Surrogate-model predictions

cubic NaCl (110) on an orthorhombic ZrGeTe4 (010) substrate; ML-predicted r2SCAN+rVV10; ideal work of separation: 0.23 J/m2
fcc Al (110) on a trigonal Co2AlSi2 (01-11) substrate; ML-predicted r2SCAN+rVV10; ideal work of separation: 2.46 J/m2
P6/mmm MgB2(10-10) on Pn-3m Cu2O(111); ML-predicted r2SCAN+rVV10 (remark: this method failed a lab check: work of separation); ideal work of separation: 2.74 J/m2
rhombohedral LaCuO3 (10-14) on a cubic BP (110) substrate; ML-predicted r2SCAN+rVV10 (remark: this method failed a lab check: work of separation); ideal work of separation: 3.02 J/m2